{"compound": "β-Ga2O3/β-AlGaO3 on β-In0.25Ga1.75O3(010)", "method": "an ML model of a dielectric-dependent hybrid + spin-orbit coupling", "remark": "this method failed a lab check", "hole barrier from the first layer into the second [eV]": 0.02}
{"compound": "β-Ga2O3–β-AlGaO3 heterointerface (substrate: β-Al1.25Ga0.75O3(001))", "method": "an ML model of a dielectric-dependent hybrid + spin-orbit coupling", "remark": "this method failed a lab check", "hole barrier from the first layer into the second [eV]": 0.11}
{"compound": "β-In0.5Ga1.5O3–β-In0.25Ga1.75O3 heterointerface (substrate: β-Ga2O3(−201))", "method": "an ML model of a dielectric-dependent hybrid + spin-orbit coupling", "remark": "this method failed a lab check", "hole barrier from the first layer into the second [eV]": 0.18}
{"compound": "LaAl0.5In0.5O3–PbZr0.5Sn0.5O3 heterointerface (substrate: Y0.5Bi0.5ScO3(001))", "method": "an ML model of a dielectric-dependent hybrid + spin-orbit coupling", "remark": "this method failed a lab check", "hole barrier from the first layer into the second [eV]": -0.77}
{"compound": "LaGa0.25Sc0.75O3/LaScO3 on SrHf0.75Ti0.25O3(001)", "method": "an ML model of a dielectric-dependent hybrid + spin-orbit coupling", "remark": "this method failed a lab check", "hole barrier from the first layer into the second [eV]": 0.00}
{"compound": "PbTiO3/KTa0.5Nb0.5O3 on SrTiO3(001)", "method": "an ML model of a dielectric-dependent hybrid + spin-orbit coupling", "remark": "this method failed a lab check", "hole barrier from the first layer into the second [eV]": 1.24}
{"compound": "calcium stannate–Ca0.5Pb0.5Sn0.5Ti0.5O3 heterointerface (substrate: PbSn0.5Ti0.5O3(001))", "method": "an ML model of a dielectric-dependent hybrid + spin-orbit coupling", "remark": "this method failed a lab check", "hole barrier from the first layer into the second [eV]": -1.76}
{"compound": "strontium zirconate–Y0.5Bi0.5Al0.25Sc0.75O3 heterointerface (substrate: Ba0.5Ca0.5ZrO3(001))", "method": "an ML model of a dielectric-dependent hybrid + spin-orbit coupling", "remark": "this method failed a lab check", "hole barrier from the first layer into the second [eV]": -1.28}